# ML estimates for known or invented materials (not simulated directly)

Crystal, Functional, Free energy of segregation to grain boundaries [eV]
Cu with Mn in solid solution (450 K), ML-r2SCAN, -0.2
Be in Mo at 600 K, ML-r2SCAN, -1.4
W with C in solid solution (600 K), ML-r2SCAN, -2.8
Pt with V in solid solution (750 K), ML-r2SCAN, 0.0